Estimates, from a fitted model

For each compound: ML-estimated incompressibility [GPa]; ML-estimated atomic volume Ω [Å³ per atom]
SbTe: 38.0 31.7
CrCd2.88Zn0.12S2O4 (P21/c): 75 16.56
Pr1.98Bi0.02Sn2O7: 194 13.45
EuFeSi3: 94 16.70
Si0.04Sr0.96In4: 40.2 28.1
ErFO: 145 12.77
MnCuSeS: 62 19.58
CoLa2O10SiZr2: 142 12.81
Ba3FeCrO6: 102 15.45
CuP3: 80 17.54
Nb2SnO: 152 15.96
Cs2Sn5Br12: 14.0 33.9
Ba3CaMnO6: 104 15.78
Hf3Fe3N7: 210 11.18
CaDy2Al2O7 (I4/mmm): 184 10.88
RbTbMg4As4: 42.5 25.5